Within ML-r2SCAN+U, TiCo₄PbO₉ (titanium cobalt lead oxide) (Cc) is found to have a mean electron effective mass of 4.0 electron masses.

a TaRh₃/InP(110) Schottky contact was studied in ML-r2SCAN meta-GGA, where its interface energy equals 0.44 J/m².

trigonal Ti₃O(0001)/InSe(0001) (P6̄m2) was studied in ML-r2SCAN+rVV10 with HSE06 band edges (remark: this method failed a lab check), where its electron barrier equals 0.62 eV.

amorphous Si74Zr14Ba12 oxide was studied in ML-r2SCAN with HSE06's shift (remark: a learned potential made the glass; this method failed a lab check), where its estimated Tauc gap equals 5.97 eV.

Within ML-r2SCAN+rVV10 with HSE06 band edges, spinel ZnAl₂S₄(100) grown on cubic CaSe(100) is found to have a valence offset (film less substrate) of -1.45 eV.

The (011) surface of Ca₆LuAl₅N₁₀ (calcium lutetium aluminum nitride) (Pnma) (from the bulk band edges) was studied in ML-r2SCAN meta-GGA, where its ionization potential equals 3.22 eV.

La₃Au₄Al₂ intermetallic (C2/m) was studied in ML-r2SCAN meta-GGA, where its plasma frequency equals 3.39 eV.

Within ML-r2SCAN+rVV10, amorphous La76Na24 oxide (remark: a learned potential made the glass) is found to have a Young's modulus of 65 GPa.

Sr2Al7Ge (P4mm) was studied in ML-r2SCAN meta-GGA, where its plasma energy in r2SCAN equals 4.57 eV.

Within ML-r2SCAN+rVV10 with HSE06 band edges, ZrSe₃ monolayer supported on Cu(111) (remark: this method failed a lab check) is found to have an electron barrier of 0.25 eV.

Fe₂CrC₂ (iron chromium carbide) (Cmmm) was studied in ML-DFT (PBEsol), where its resistivity at 300 K equals 35.5 μΩ cm.

Within ML-r2SCAN+rVV10, P63/mmc Mg(0001) on Pnma SrSnO3(010) (remark: this method failed a lab check) is found to have a work of separation of 2.44 J/m².

glassy SiAlLaON (18.5 at.% Si, 18.1 at.% Al, 2.8 at.% La, 44.8 at.% O and 15.7 at.% N) was studied in ML-r2SCAN meta-GGA (remark: a learned potential made the glass), where its formation energy equals -2.53 eV/atom.

NbCr4C2N (R-3m) was studied in ML-r2SCAN meta-GGA, where its plasma frequency equals 2.24 eV.

Within ML-r2SCAN with HSE06 band edges, Eu on Cu's site in CuNbS3 (Pnma) (in the growth that favours it most) (remark: further charges may be stable) is found to have a formation energy with Fermi level in mid gap of 1.50 eV.

amorphous SiO₂/HfO₂ with a mixed-oxide dipole layer (75% Ba, 25% Gd) was studied in ML-r2SCAN meta-GGA (remark: a learned potential made the glass; this method failed a lab check; the HfO2 is largely crystalline), where its threshold shift equals -1.159 V.

Within ML-HSE06 hybrid DFT, the (11̄1) surface of Sn₂Ge₂O₇ (P1̄) (from the bulk band edges) is found to have an ionization potential of 6.91 eV.

Within ML-PBE0, CaAlPaO5 (Cc) is found to have an estimated band gap of 6.04 eV.

V10CrGa4Pd24 (R32) was studied in ML-r2SCAN meta-GGA, where its estimated band gap equals 0.00 eV.

Within ML-r2SCAN meta-GGA, glassy hafnium zirconium boron oxide (Zr/(Hf+Zr+B) = 0.34, B/(Hf+Zr+B) = 0.25) (remark: a learned potential made the glass) is found to have a static dielectric constant of 16.9.

Bi₂Te₃ monolayer supported on ZrTe₂ was studied in ML-r2SCAN+rVV10 with HSE06 band edges (remark: this method failed a lab check), where its electron barrier equals -0.07 eV.

The (001) surface of AlCrO₃ (aluminum chromium oxide) (Pnma) was studied in ML-r2SCAN meta-GGA, where its ionization potential equals 5.69 eV.

Within ML-r2SCAN+U, TiNi₃O₅ (titanium nickel oxide) (Cccm) (absolute temperature 300 K) is found to have an isotopically pure lattice thermal conductivity of 13.6 W/(m K).

Within ML-r2SCAN+rVV10 with HSE06 band edges, orthorhombic SrHfO₃(010) grown on orthorhombic LaYO₃(100) is found to have a valence offset (film less substrate) of -0.25 eV.